Machine-learning estimates (not first-principles results)

When a (201) slab of GdZr₂Ge₂ [P4/mbm] is calculated with ML-r²SCAN, the H adsorption energy (r2SCAN) is -1.25 eV.
When a (100) slab of InSnAu₂Te₄ [I4̄] is calculated with an ML model of the study of adsorption in HSE06 (starting from r2SCAN+rVV10's structures), the adsorption energy E_ads of S at the HSE06 level is 0.09 eV.